Estimates for ideal, clean interfaces

ML-estimated r2SCAN+rVV10 predicts that PbTe(100) [Fm-3m]/In2Si2O7(010) [C2/m] has an ideal work of separation of 0.92 J/m². ML-estimated r2SCAN+rVV10 predicts that Fm-3m RbBr(110) on Pnma NdScO3(100) has an ideal work of separation of 0.56 J/m². ML-estimated r2SCAN+rVV10 gives Bi2Ru2O7(100) [Fd-3m]/In(110) [I4/mmm] an ideal work of separation of 1.83 J/m². ML-estimated r2SCAN+rVV10 predicts that P-6m2 MoP(10-10) on Pnma Sr2Si(100) (remark: this method failed a lab check: work of separation) has an ideal work of separation of 1.65 J/m². ML-estimated r2SCAN+rVV10 predicts that PdSe2(001) [Pbca]/NaCl(100) [Fm-3m] has an ideal work of separation of 0.23 J/m². ML-estimated r2SCAN+rVV10 gives C2/m Pt3Si(110) on P4/nmm PrOCl(001) (remark: this method failed a lab check: work of separation) an ideal work of separation of 0.58 J/m². ML-estimated r2SCAN+rVV10 gives RuAl(100) [Pm-3m]/Ga(111) [Cmce] an ideal work of separation of 5.26 J/m². ML-estimated r2SCAN+rVV10 gives KHgF3(110) [Pm-3m]/NaCl(110) [Fm-3m] an ideal work of separation of 0.62 J/m². ML-estimated r2SCAN+rVV10 predicts that Sr3P2O8(01-12) [R-3m]/TmNiSb(110) [F-43m] has an ideal work of separation of 0.97 J/m². ML-estimated r2SCAN+rVV10 predicts that CuMnAs(001) [P4/nmm]/BeTe(100) [F-43m] (remark: this method failed a lab check: work of separation) has an ideal work of separation of 1.55 J/m². ML-estimated r2SCAN+rVV10 predicts that RbBr(100) [Fm-3m]/OsSb2(101) [Pnnm] has an ideal work of separation of 0.41 J/m². ML-estimated r2SCAN+rVV10 gives LaCd(100) [Pm-3m]/Cu3Sn(021) [Pmmn] an ideal work of separation of 2.44 J/m².